Approximate values from a learned model for known or invented materials (not simulated directly).

ML-r2SCAN run on GaCo3 in Pnma finished: absorptive part of the interband relative permittivity at 1.25 eV = 34.0
ML-r2SCAN run on Ga4Sc4MnHg3S16 in P-42m finished: energetic preference for ferromagnetism over the lowest-lying alternative ordering = -6 meV per magnetic atom
ML-r²SCAN+rVV10 run on chalcopyrite MgGeSb2 finished: lattice vibrational free energy at 50 K = 27.7 meV/atom
ML-r²SCAN+rVV10 and r²SCAN run on MgGeS in P3m1 finished: highest thickness coupling coefficient k_t² = 1.99 %
ML-r²SCAN shifted to the HSE06 gap + spin-orbit coupling run on CeGaYbO5 in C2/c finished: 589 nm birefringence = 0.069
ML-HSE06 run on SrCuF4 in P4/mbm finished: predicted band gap with SOC = 5.09 eV
ML-r²SCAN, against HSE06's band edges run on ordered Mg0.5Cd0.5GeP2 in I-4, Ga_{Ge} defect finished: deepest defect transition level, from the nearer of the VBM and CBM = 0.206 eV
ML-r²SCAN+U run on V5CaO7 in P21/m finished: predicted band-gap deformation potential dE_g/d ln V = 0.82 eV